Estimated by a model fitted to DFT

Within estimated r2SCAN+rVV10, tetragonal Ta2Si(101) on a cubic Li(100) substrate is found to have a work per unit area to separate the interface into two free surfaces of 2.22 J/m^2.

Within estimated r2SCAN+rVV10, Cmc21 Mg2PN3(100) on C2/c SnNb2O6(100) is found to have a work per unit area to separate the interface into two free surfaces of 1.15 J/m^2.

Im-3m Mo(110) on R-3m KTbS2(0001) was studied in estimated r2SCAN+rVV10 (remark: this method failed a lab check: work of separation), where its work per unit area to separate the interface into two free surfaces equals 0.38 J/m^2.

Within estimated r2SCAN+rVV10, cubic TiTc(100) on a tetragonal Ta3B2(110) substrate is found to have a work per unit area to separate the interface into two free surfaces of 5.57 J/m^2.

R-3m Ba3Nb2O8(0001) on I41/amd CaCrO4(110) was studied in estimated r2SCAN+rVV10, where its work per unit area to separate the interface into two free surfaces equals 0.63 J/m^2.

orthorhombic Mo2C(101) on an orthorhombic PtGe(011) substrate was studied in estimated r2SCAN+rVV10, where its work per unit area to separate the interface into two free surfaces equals 3.62 J/m^2.

Within estimated r2SCAN+rVV10, orthorhombic SrZnO2(001) on a cubic CoCr2O4(111) substrate is found to have a work per unit area to separate the interface into two free surfaces of 1.76 J/m^2.

Within estimated r2SCAN+rVV10, orthorhombic Ga(100) on a cubic HoHg(111) substrate is found to have a work per unit area to separate the interface into two free surfaces of 2.2 J/m^2.

Within estimated r2SCAN+rVV10, cubic TbMg(111) on a hexagonal Ti2GaN(10-11) substrate is found to have a work per unit area to separate the interface into two free surfaces of 2.38 J/m^2.

Within estimated r2SCAN+rVV10, orthorhombic Ag3Sn(001) on an orthorhombic AlO2H(100) substrate (remark: this method failed a lab check: work of separation) is found to have a work per unit area to separate the interface into two free surfaces of 0.31 J/m^2.

cubic YZn(111) on a rhombohedral GeSb2Te4(0001) substrate was studied in estimated r2SCAN+rVV10 (remark: this method failed a lab check: work of separation), where its work per unit area to separate the interface into two free surfaces equals 2.59 J/m^2.

Fd-3m ScNi2(110) on Fm-3m RbCl(100) was studied in estimated r2SCAN+rVV10 (remark: this method failed a lab check: work of separation), where its work per unit area to separate the interface into two free surfaces equals 0.64 J/m^2.

Within estimated r2SCAN+rVV10, R-3m PdCoO2(0001) on P3221 SiO2(10-10) (remark: this method failed a lab check: work of separation) is found to have a work per unit area to separate the interface into two free surfaces of 3.33 J/m^2.

Within estimated r2SCAN+rVV10, Pm-3m MgAu(110) on P21/m HfSe3(001) (remark: this method failed a lab check: work of separation) is found to have a work per unit area to separate the interface into two free surfaces of 0.97 J/m^2.

cubic NdCd(110) on a hexagonal LaBr3(11-20) substrate was studied in estimated r2SCAN+rVV10 (remark: this method failed a lab check: work of separation), where its work per unit area to separate the interface into two free surfaces equals 0.57 J/m^2.

Within estimated r2SCAN+rVV10, monoclinic BiVO4(11-1) on an orthorhombic TlI(010) substrate is found to have a work per unit area to separate the interface into two free surfaces of 0.43 J/m^2.

Within estimated r2SCAN+rVV10, cubic Ti3InN(110) on a hexagonal MgB2(10-10) substrate is found to have a work per unit area to separate the interface into two free surfaces of 5.42 J/m^2.

Within estimated r2SCAN+rVV10, orthorhombic CaBr2(010) on a monoclinic LaTaO4(001) substrate is found to have a work per unit area to separate the interface into two free surfaces of 0.47 J/m^2.

hexagonal NbAu2(11-20) on a cubic Rh(111) substrate was studied in estimated r2SCAN+rVV10, where its work per unit area to separate the interface into two free surfaces equals 4.44 J/m^2.

R-3c AlF3(0001) on I4/mmm Sr4P2O(101) was studied in estimated r2SCAN+rVV10, where its work per unit area to separate the interface into two free surfaces equals 1.87 J/m^2.

cubic Co2MnAl(111) on a tetragonal TlInSe2(100) substrate was studied in estimated r2SCAN+rVV10 (remark: this method failed a lab check: work of separation), where its work per unit area to separate the interface into two free surfaces equals 1.81 J/m^2.

cubic Cu3Au(100) on a cubic VH2(111) substrate was studied in estimated r2SCAN+rVV10, where its work per unit area to separate the interface into two free surfaces equals 2.65 J/m^2.

Within estimated r2SCAN+rVV10, cubic TiRu(110) on a cubic PtAl(110) substrate is found to have a work per unit area to separate the interface into two free surfaces of 3.86 J/m^2.

P6/mmm La10Si8O3(10-10) on Cmcm NiB(010) was studied in estimated r2SCAN+rVV10, where its work per unit area to separate the interface into two free surfaces equals 2.27 J/m^2.

Within estimated r2SCAN+rVV10, Pm-3m TbHg(110) on Fm-3m Li2Se(111) (remark: this method failed a lab check: work of separation) is found to have a work per unit area to separate the interface into two free surfaces of 0.75 J/m^2.

Within estimated r2SCAN+rVV10, a Tl(0001) coating on tungsten carbide-structured TaN(10−10) (remark: this method has passed no lab check, and failed one on pairs that react) is found to have a reversible work per unit area to separate the interface into two free surfaces of 1.03 J/m^2.

Pca21 PtGeSe(010) on Fdd2 Ba3P4(110) was studied in estimated r2SCAN+rVV10, where its work per unit area to separate the interface into two free surfaces equals 0.95 J/m^2.

Within estimated r2SCAN+rVV10, cubic SrTl(111) on a cubic ThP(100) substrate is found to have a work per unit area to separate the interface into two free surfaces of 1.14 J/m^2.

cubic CsF(110) on an orthorhombic PbZrO3(100) substrate was studied in estimated r2SCAN+rVV10, where its work per unit area to separate the interface into two free surfaces equals 0.92 J/m^2.

orthorhombic Sr2Ta2O7(010) on an orthorhombic SiSe2(110) substrate was studied in estimated r2SCAN+rVV10, where its work per unit area to separate the interface into two free surfaces equals 0.25 J/m^2.

Within estimated r2SCAN+rVV10, a Pt(111) coating on MoSi2(110) (remark: this method has passed no lab check, and failed one on pairs that react) is found to have a reversible work per unit area to separate the interface into two free surfaces of 4.23 J/m^2.

hexagonal Re(10-11) on a hexagonal Ti2AlN(0001) substrate was studied in estimated r2SCAN+rVV10, where its work per unit area to separate the interface into two free surfaces equals 6.03 J/m^2.